crystal & symmetry & case & theory & remark & result \\
\hline
amorphous Co59P10B16W15 & - & - & ML-DFT-r2SCAN & a learned potential made the glass & gravimetric density 10.46 g/cm^3 \\
Ga16Ru7Sc6 & Fm-3m, no. 225 & neutral V_Ga, Ga-rich limit & ML-DFT-r2SCAN & - & formation energy E_f 1.23 eV \\
ordered GaFeTe0.6S0.4 & Cmcm, no. 63 & - & ML-DFT-r2SCAN & - & estimated band gap Eg 0.00 eV \\
Ge4O4Se5TeTi & P1, no. 1 & - & ML-DFT-r2SCAN & without LO-TO splitting & highest Γ-point phonon frequency 852 1/cm \\